Surrogate-model predictions

ML-estimated r2SCAN+rVV10 gives a TaTe2(20-1)/Bi2Te2Se(0001) junction (remark: this method failed a lab check: work of separation) a work of separation of 0.28 J/m^2.